Rough figures, taken from calculations and perturbed at random

approximate HSE06 predicts that an extra, interstitial H atom beside N at a Se site in bulk 2H-WSe2 has a stabilization energy of the pair in N_Se(-1) + H_i(+1) → N_Se–H_i(0) of 2.29 eV.

approximate HSE06 predicts that a complex of an Al_Si substitution and a B_Si substitution in hafnon, HfSiO4 (remark: the host may rearrange around Al_Si–B_Si(+1); Al_Si–B_Si can rearrange into a lower defect) has a ε(+1/0) − E_V of 0.54 eV.

approximate HSE06 gives the O interstitial and an extra O atom between lattice sites on neighbouring sites in polar orthorhombic HfO2 (remark: the host may rearrange around O_i(+2)) a binding energy for O_i(0) + O_i(+2) → O_i–O_i(+2) of 0.78 eV.

approximate HSE06 gives Li occupying one Al site and Ge occupying one Al site on neighbouring sites in 2H-AlN a binding energy with pair and constituents neutral of 4.77 eV.

approximate r2SCAN predicts that Se-site S with an adjacent Se vacancy with charge 0 in zinc-blende ZnSe has a migration barrier (in all three dimensions) of 2.3 eV.

approximate HSE06 predicts that As replacing a N atom next to a Be interstitial in wurtzite GaN in P63mc (remark: the host may rearrange around As_N–Be_i(0)) has a binding energy (positive if they attract) (As_N(0) + Be_i(+2) + 2 e⁻ → As_N–Be_i(0)) of 1.04 eV.

approximate HSE06 predicts that a vacant Zn site beside Hf substituting for In in crystalline InGaZnO4, with Ga and Zn ordered in rows (remark: the host may rearrange around Hf_In–v_Zn(+1)) has a transition level above valence band (+1/-1) of 0.85 eV.

approximate HSE06 gives Te at a site normally held by Si in the first coordination shell of one N atom in place of a host Si atom in silicon a neutral complex dissociation energy of 2.38 eV.